Estimates, from a fitted model

Each compound, then its ML-estimated characteristic Debye temperature [kelvin]
SiGaC is 639
barium tin sulfide BaSn3S is 191
intermetallic BaCr2Bi2 is 172
Zr7H5BCl2Se0.3O1.7 is 405
B2LaNi2 is 379
intermetallic Co0.53Ni0.47 is 459
Sr2P6Rh6.86Ir0.14 is 347
Ce3Ni is 144
Pb0.39Sn0.61Se0.2S0.8 is 202
gallium silicide Ga0.95Si0.05 is 276
NbB3 is 897
Eu2O7Pt2 is 367
intermetallic Re3Ni is 416
silver europium silicide AgEuSi is 234
Ag5SnAs3 is 180
CoBAsO is 392